Estimates for ideal, clean interfaces

When LaPt2(100) [Fd-3m] deposited on NiSb2(010) [Pnnm] is calculated with ML-estimated r2SCAN+rVV10, the work of separation per unit area is 2.25 J/m².

When Pm-3m TmMg(100) on P63/mmc Co(10-11) is calculated with ML-estimated r2SCAN+rVV10, the work of separation per unit area is 3.35 J/m².

We ran ML-estimated r2SCAN+rVV10 on BaCO3(001) [Pnma] deposited on MgCl2(0001) [P-3m1] and found that its work of separation per unit area is 0.23 J/m².

We ran ML-estimated r2SCAN+rVV10 on V3S(110) [I-42m] deposited on Ta2C(0001) [P-3m1] and found that its work of separation per unit area is 3.86 J/m².

We ran ML-estimated r2SCAN+rVV10 on VTc(110) [Pm-3m] deposited on Zr2InN(0001) [P63/mmc] and found that its work of separation per unit area is 4.76 J/m².

When Rh2P(111) [Fm-3m] deposited on Bi12GeO20(110) [I23] is calculated with ML-estimated r2SCAN+rVV10 (remark: this method failed a lab check: work of separation), the work of separation per unit area is 0.85 J/m².

When Ag3Sn(001) [Pmmn] deposited on InGaO3(0001) [P63/mmc] is calculated with ML-estimated r2SCAN+rVV10 (remark: this method failed a lab check: work of separation), the work of separation per unit area is 0.72 J/m².

When I4/m Ti4O5(100) on P42/nmc Nb4O5(101) is calculated with ML-estimated r2SCAN+rVV10, the work of separation per unit area is 3.01 J/m².

When P63/mmc Dy(10-10) on P21/c Pt5Se4(001) is calculated with ML-estimated r2SCAN+rVV10, the work of separation per unit area is 3.11 J/m².

When CsF(100) [Fm-3m] deposited on FeSi(100) [P213] is calculated with ML-estimated r2SCAN+rVV10, the work of separation per unit area is 0.75 J/m².

We ran ML-estimated r2SCAN+rVV10 on Na(110)/N-terminated Ti3AlN(001) (remark: this method has passed no lab check, and failed one on pairs that react) and found that its interface separation energy is 0.84 J/m².

When Fm-3m YP(100) on P4/mmm MnPd(001) is calculated with ML-estimated r2SCAN+rVV10, the work of separation per unit area is 2.77 J/m².

We ran ML-estimated r2SCAN+rVV10 on YSi2(10-11) [P6/mmm] deposited on Hf(0001) [P63/mmc] and found that its work of separation per unit area is 3.27 J/m².

When YCuO2(10-10) [P63/mmc] deposited on Sr3SiO5(100) [P4/ncc] is calculated with ML-estimated r2SCAN+rVV10, the work of separation per unit area is 0.78 J/m².

We ran ML-estimated r2SCAN+rVV10 on Na(110)/GaN(10−10) (remark: this method failed its lab check) and found that its interface separation energy is 1.07 J/m².

When Nb3Au(111) [Pm-3n] deposited on Ge2Sb2Te5(0001) [P-3m1] is calculated with ML-estimated r2SCAN+rVV10 (remark: this method failed a lab check: work of separation), the work of separation per unit area is 2.64 J/m².

When P63/mmc TiSe(10-10) on Pm-3m TaIr3(100) is calculated with ML-estimated r2SCAN+rVV10, the work of separation per unit area is 3.23 J/m².

When Pt6Si5(001) [P21/m] deposited on InSe(0001) [P63/mmc] is calculated with ML-estimated r2SCAN+rVV10 (remark: this method failed a lab check: work of separation), the work of separation per unit area is 0.62 J/m².

When NbB2(0001) [P6/mmm] deposited on Co2FeAl(111) [Fm-3m] is calculated with ML-estimated r2SCAN+rVV10, the work of separation per unit area is 5.3 J/m².

We ran ML-estimated r2SCAN+rVV10 on Ni3Se2(10-11) [R32] deposited on Nb(110) [Im-3m] and found that its work of separation per unit area is 3.09 J/m².

When RuSb2(110) [Pnnm] deposited on CaGe2O5(100) [P-1] is calculated with ML-estimated r2SCAN+rVV10, the work of separation per unit area is 0.54 J/m².

When Pbam Ti9Se2(010) on P63/m Nb3Se4(10-10) is calculated with ML-estimated r2SCAN+rVV10, the work of separation per unit area is 1.51 J/m².

When CuZn(110)/Ta2C(01−12) is calculated with ML-estimated r2SCAN+rVV10 (remark: this method has passed no lab check, and failed one on pairs that react), the interface separation energy is 3.43 J/m².

When SrMg(110) [Pm-3m] deposited on Hf2Te(100) [C2/m] is calculated with ML-estimated r2SCAN+rVV10, the work of separation per unit area is 1.37 J/m².